ML-r2SCAN+rVV10 with HSE06 band edges predicts that a monoclinic gallium(III) selenide (010)/half-Heusler lithium zinc nitride (110) heterostructure has a valence offset (film less substrate) of -0.2 eV.